Surrogate-model predictions (not simulated directly).

When a CsCaF3(210) slab (No. 221) (from the bulk band edges) is calculated with ML-r²SCAN+U, the ionization energy is 7.45 eV.

We ran ML-r²SCAN with HSE06 band edges on P on the Na site in Na3Cr2P3S12 (No. 14) (growth conditions giving the lowest defect formation energy) (remark: further charges may be stable) and found that its ΔHf (EF = E_VBM + Eg/2) is 1.84 eV.

We ran ML-HSE06 on O-site N in Ba3ZnPtO6 (No. 167) (remark: further charges may be stable) and found that its donor level (+/0) above Ev is 0.76 eV.

We ran ML-r²SCAN+rVV10 on a Tl2AgSb2Br9(11-1) slab (No. 15) and found that its E_surf is 0.21 J/m2.

We ran ML-RPBE on the (111) surface of YSc6NbZn5 (Pm) and found that its RPBE adsorption energy of CO is -2.64 eV.

We ran ML-r²SCAN+rVV10 on a CuGa5Se4(100) slab (No. 82) and found that its ionization energy is 4.94 eV.

When Ti4SiCo3 (P63/mmc) is calculated with ML-r²SCAN, the electrical resistivity at 300 K is 96 μΩ·cm.

When Cd12I3BrO24 (No. 5) is calculated with ML-r²SCAN, the heat of formation is -0.86 eV per atom.

When AcHoHg4 (Im-3) is calculated with ML-r²SCAN, the plasma frequency ωp is 3.53 eV.

When the ScPd2Ga–β-Ga2O3(100) interface is calculated with ML-r²SCAN with HSE06 band edges (remark: this method failed a lab check), the Ec − EF at the interface is 0.10 eV.

When MgAlAsS (No. 3) (temperature: 300) is calculated with ML-r²SCAN+rVV10, the isotope-pure κph at T = 300 K, averaged over directions (BTE, r2SCAN) is 21.1 W/m-K.

We ran ML-r²SCAN+rVV10 on C14H16S4O3 (No. 2) and found that its average electron effective mass is 6.1 mₑ.

When Cs3InBiAs (No. 46) is calculated with ML-r²SCAN+rVV10, the shear modulus is 5.8 GPa.

We ran ML-r²SCAN on the BaSi6–InP(100) interface and found that its specific interfacial energy is -0.63 J/m2.

We ran ML-r²SCAN on a Ni8GeAu7(010) slab (No. 2) and found that its E_surf is 1.00 J/m2.

We ran ML-r²SCAN+rVV10 on bilayer SnBi2Te4 (remark: this method failed a lab check) and found that its work of adhesion is 0.310 J/m2.